Estimated by a model fitted to DFT

With ML-predicted r2SCAN+rVV10, we obtain for a Ce(111)/CaF2(110) stack (remark: this method failed a lab check: a work of adhesion's change between two substrates) a work of separation of 0.95 J/m².
Calculations on V3Sn(100) on V3Ge(111) with ML-predicted r2SCAN+rVV10 yield a work of separation of 4.37 J/m².
Calculations on Fm-3m Co(100) on F-43m GaP(110) with ML-predicted r2SCAN+rVV10 (remark: this method failed a lab check: work of separation) yield a work of separation of 2.78 J/m².
With ML-predicted r2SCAN+rVV10, we obtain for Tm(10-10) on SrHg(100) a work of separation of 1.97 J/m².
With ML-predicted r2SCAN+rVV10, we obtain for Pnnm NiSb2(101) on Fm-3m Rh(111) a work of separation of 2.75 J/m².
Calculations on RbDyO2(0001) on Ba3As2O8(0001) with ML-predicted r2SCAN+rVV10 yield a work of separation of 0.64 J/m².
Calculations on ZrRh3(100) on AgScO2(01-12) with ML-predicted r2SCAN+rVV10 (remark: this method failed a lab check: work of separation) yield a work of separation of 2.29 J/m².
Calculations on ZrSi2(021) on Ag(111) with ML-predicted r2SCAN+rVV10 yield a work of separation of 2.11 J/m².
With ML-predicted r2SCAN+rVV10, we obtain for LaCuOSe(100) on LaAsTe(001) a work of separation of 1.03 J/m².
Calculations on FeNi(101) on Cu2SnTe3(101) with ML-predicted r2SCAN+rVV10 yield a work of separation of 1.75 J/m².
With ML-predicted r2SCAN+rVV10, we obtain for Pm-3m HfIr3(110) on P-4m2 AlGaAs2(112) [zincblende (110)] (remark: this method failed a lab check: work of separation) a work of separation of 3.74 J/m².
With ML-predicted r2SCAN+rVV10, we obtain for I4/m Ti4O5(001) on P6/mmm VB2(10-12) a work of separation of 3.74 J/m².